Estimates from a network trained on simulations for known or invented materials:

ML-DFT-r2SCAN predicts that tetragonal Ba2SiSb4 in I-42d, tetragonal has a bulk modulus B_0 of 32 GPa.

ML-DFT-r2SCAN predicts that orthorhombic CuU3O10 in Pbam, orthorhombic has a bulk modulus B_0 of 108 GPa.

ML-DFT-r2SCAN gives cubic CaTl in Pm-3m, cubic a bulk modulus B_0 of 37 GPa.

ML-r2SCAN+U predicts that monoclinic Sr8Zn4Te3SeO24 in P21/c, monoclinic has a bulk modulus B_0 of 134 GPa.